Estimates, from a fitted model

# ML-estimated elastic modulus E [GPa]; ML-estimated highest zone-center phonon frequency [cm⁻¹]; ML-estimated coefficient of thermal conductivity [W/mK]; ML-estimated mean atomic volume [Å³]; ML-estimated rigidity modulus [GPa]
VTiYNbHfSb<sub>5</sub> is 132 263 3.4 21.8 52
V<sub>2</sub>N is 359 651 32 10.57 140
Fe<sub>2</sub>Ho<sub>4</sub>Li<sub>2</sub>Ge<sub>4</sub>C is 134 470 1.7 18.03 55
Hf<sub>0.9</sub>Cu<sub>0.1</sub>Os<sub>2</sub> is 312 268 12 16.06 120
IrCr<sub>6</sub>S<sub>11</sub> is 127 395 4.2 16.72 53
Cu<sub>3</sub>LuBa<sub>2</sub>O<sub>7</sub> is 157 585 5.2 13.21 62
Hf0.8Nb0.2B2 is 539 838 80 9.68 240
Im-3m Al<sub>0.2</sub>B<sub>0.8</sub> is 307 1107 110 8.28 130
I-43m Cu<sub>5</sub>Au<sub>8</sub> is 101 190 180 15.10 37
Ag<sub>2</sub>S<sub>0.97</sub>Se<sub>0.03</sub> is 28.5 284 0.31 19.09 11
WCr<sub>2</sub>B<sub>4</sub> is 481 870 30 8.66 200
Ga<sub>2</sub>SrY<sub>2</sub>O<sub>7</sub> is 177 743 3.0 13.03 68
Hf0.21Ta0.79Ni2 is 235 272 16 13.13 90
AlSi<sub>2</sub> is 114 421 55 17.44 45
Sr<sub>3</sub>AsP<sub>2</sub> is 65 360 1.7 28.9 26
InMn<sub>2</sub>N is 132 507 9 13.48 53
CrH is 260 1085 28 7.24 110
Nd4SnGe4O15 is 125 847 1.6 13.96 47
Ni<sub>49</sub>Pr<sub>25</sub>P<sub>33</sub> is 148 348 9 15.71 55
Ag<sub>0.9</sub>Ge<sub>0.1</sub> is 73 158 63 17.02 25
Zr<sub>0.65</sub>Ti<sub>1.35</sub>O<sub>4</sub> is 228 812 3.5 10.93 90
Bi<sub>1.2</sub>Sb<sub>0.8</sub>Te<sub>3</sub> is 49.2 149 1.2 32.9 19
La<sub>2</sub>Co<sub>16.6</sub>Ti<sub>0.4</sub> is 145 313 15 13.61 53
TiO<sub>0.0294</sub>N<sub>0.9506</sub> is 461 581 56 9.60 190
Li<sub>2</sub>GePbSe<sub>4</sub> is 40.5 356 0.9 23.6 16
Fm-3m Ti<sub>0.67</sub>V<sub>0.33</sub>C is 479 687 27 9.95 200
Fm-3m Zr<sub>0.74</sub>Y<sub>0.26</sub>O<sub>1.926</sub> is 228 767 2.1 12.02 90
Sc2Zr3C2O3 is 264 639 14 12.75 110
Tc<sub>2</sub>ZrLi is 129 390 24 16.11 49
Zr7V3N3C7 is 396 703 15 11.69 160
Im-3m EuTiZr is 51 211 7.7 26.7 20
RuCuF<sub>6</sub> is 47.5 583 2.8 12.63 20